These calculated values have been blurred a little, so none is exact

compound, symmetry, case, theory, remark, result
polar orthorhombic HfO2, #29, "migration of the copper interstitial, q=+2, unpaired electrons: 1", approximate r²SCAN, -, migration barrier (along [0 0 1]) 1.84 eV
monoclinic ZrO2, -, yttrium–strontium defect pair (Y_Zr–Sr_Zr), approximate HSE06, -, binding energy (positive if they attract) (Sr_Zr(-2) + Y_Zr(-1) → Sr_Zr–Y_Zr(-3)) -0.33 eV
wurtzite AlN, -, substitutional silicon on the aluminum site, approximate HSE06, -, transition level above valence band (+1/-1) 6 eV
wurtzite GaN, #186, scandium–sulfur defect pair (Sc_Ga–S_N), approximate HSE06, -, binding energy (positive if they attract) (S_N(+1) + Sc_Ga(0) → S_N–Sc_Ga(+1)) 0.11 eV
beta-Ga2O3, #12, nitrogen–beryllium defect pair (N_O–Be_Ga), approximate HSE06, -, binding energy (positive if they attract) (between neutral defects) 0.78 eV
4H-SiC, -, sulfur–phosphorus defect pair (S_C–P_C), approximate HSE06, -, binding energy (positive if they attract) (Fermi level at the conduction band's bottom) 0.29 eV
wurtzite ZnO, #186, sulfur–nitrogen defect pair (S_O–N_O), approximate HSE06, N_O–S_O(+4) may not be converged; N_O–S_O can rearrange into a lower defect, transition level above valence band (+4/+3) -0.08 eV